an YCu2/4H-SiC(000-1) stack was studied in ML-r2SCAN, where its interfacial energy γ equals 1.18 J/m2.